Estimates, from a fitted model

Columns: ML-estimated mean atomic volume [Å³]; ML-estimated room-temperature thermal conductivity [W/(m K)]
Sr2CoBrS3 is 24.3 1.54
Ga5CoI is 19.92 17.1
Tm2Ga3Si2 is 18.46 21.7
Mg3V2H4O10 is 10.30 3.40
CaSiGeO5 is 10.94 4.52
Pb0.2Sn0.8Se0.22Te0.78 is 31.2 1.05
BaFCl0.26Br0.74 is 24.5 1.42
Mn5Cu6O12 is 11.11 4.17
Sr2AlO3F is 13.21 3.11
YAlTe3 is 33.1 1.14
BaSBiF is 26.0 5.8
Cs2RhH6 is 19.41 1.50
AuS3 is 22.6 3.53
Se12S3F7 is 23.0 1.20
Li2ZnAsO4F is 10.95 2.67
GaH5O5SeCl3 is 14.38 1.24
Na2W4S13 (C2/m, #12) is 22.8 2.28
YBiW2O9 is 13.75 1.49
BaZnCrCl3F16 is 16.01 0.93
Sr2BiMoO6 is 15.22 1.41
GdHoPS2 is 22.4 1.80
CI3 is 36.1 1.43
Cs2Ga3P12O18 is 16.41 3.09
AsClO2F6 is 14.71 1.15